Estimates, from a fitted model

Table. ML-estimated band gap [eV].
Tl3AgS2: 1.12
GdSeNO$_{4}$: 4.17
Li$_{2}$NaSb: 1.53
In$_{0.9}$Sn$_{0.1}$N: 1.19
Fe$_{6}$Si$_{6}$H$_{12}$O$_{24}$: 3.77
LaNb$_{3}$O$_{9}$: 3.39
Sr$_{2}$NdNbO$_{6}$: 3.88
MnI$_{1.9}$Br$_{0.1}$: 4.09
AgSnAsS5: 1.93
BaTiN2: 1.64
Mn(BiS$_{2}$)$_{2}$: 0.82
Zr$_{0.92}$Ge$_{0.08}$S$_{2}$: 1.78
HfTeSe (Immm): 0.45
K$_{3}$Nb$_{3}$N$_{2}$O$_{12}$: 3.17
NaV0.36Sc1.64PS2O12 (R-3c): 3.45
Nb2Bi1.6As0.4PbO9: 3.04
Rb$_{2}$CdHg$_{2}$(H$_{2}$S)$_{2}$: 2.80
CdZn2As2: 0.55
Li$_{2}$GePbS$_{3.98}$Te$_{0.02}$: 2.37
Ca6Eu4B14O33: 3.69
Eu$_{0.53}$Ba$_{0.47}$Cd$_{2}$As$_{2}$: 0.66
Si$_{0.9}$Zn$_{0.1}$: 0.95
Y$_{2.2}$Gd$_{0.8}$Fe$_{5}$O$_{12}$: 1.94
CsSm$_{2}$Ag$_{3}$Se$_{5}$: 1.72